Surrogate-model predictions

Calculations on C on Si's site next to interstitial Si in diamond cubic Si (Fd-3m) with ML-hybrid DFT (HSE06) (remark: shallow levels aren't counted) yield a transition level above valence band (0/-1) of 1.02 eV.